# Output of a DFT surrogate for materials that may not exist (not calculations)

We ran ML-DFT (PBEsol) on Mg3Ti2VMo6N8 (P3m1) and found that its predicted electronic band gap is 0.00 eV.
We ran ML-r²SCAN+rVV10 on Al2TeS2 (Cmc21) and found that its predicted electronic band gap is 2.77 eV.
When Ta7HgN7O4 (P1) is calculated with ML-r²SCAN+rVV10, the predicted electronic band gap is 0.00 eV.
We ran ML-r2SCAN meta-GGA on PaTi3Zn2In2Ga3 (Immm) and found that its predicted electronic band gap is 0.00 eV.